According to ML-r²SCAN, Cu8ZrGe3O12 (P1) has a G of 23.7 GPa.
At the ML-r²SCAN+U level, RhNaGe2Se6 (C2/c) shows a G of 17.2 GPa.
At the ML-r²SCAN+rVV10 level, Nb7Ti17HfC25 (P1) shows a G of 209 GPa.
At the ML-r²SCAN+rVV10 level, (NH4)2Mg(H2Mo2O7)2·2H2O (P-1) shows a G of 15.9 GPa.
At the ML-r²SCAN level, Au4Cu15Ge (P4/mmm) shows a G of 43.7 GPa.
According to ML-r²SCAN, GeSi6Se12S2 (I-4) has a G of 7.4 GPa.
At the ML-r²SCAN level, Cd6Ni3Pd3P16S (P-43n) shows a G of 38.7 GPa.
At the ML-r²SCAN level, Ni5Sc (F-43m) shows a G of 86 GPa.
According to ML-r²SCAN, SnEr2Ge3 (Fmmm) has a G of 20.8 GPa.
At the ML-r²SCAN level, GaCuMg14 (P-6m2) shows a G of 22.8 GPa.
According to ML-r²SCAN, Ir3Re4MgHf8 (P4/mnc) has a G of 97 GPa.
At the ML-r²SCAN level, Ba2NbO9P2F (P2_1) shows a G of 29.1 GPa.